Estimates, from a fitted model

For each compound: ML-estimated indentation hardness [GPa]; ML-estimated Debye characteristic temperature [K]; ML-estimated bulk modulus [GPa]; ML-estimated highest phonon frequency ω_max [THz]
TmVTaNbC4 | 24 578 245 22
NbCu2 | 4.6 381 170 7.5
TiPt4 | 3.5 294 251 5.9
Ge0.96Al0.04O2 | 10 475 92 28
B4Hf0.3Ta2.7 | 29 598 296 24
BiO | 2.1 191 72 12
Ni2F | 3.2 388 143 11
Si2P2O | 7.7 448 45.9 24
GdN0.8Si1.2 | 8.0 412 120 18
YGe2 | 3.2 282 76 7.2
YBiO | 3.5 210 71 14
HoTm | 0.53 187 43.5 3.8
PdMo5B2 | 14 443 282 16
TaGe | 7.3 323 185 8.6
Sm2Pt2Pd4B (Fm-3m) | 4.9 240 154 14
SrLaCuS3 | 2.6 281 58 8.7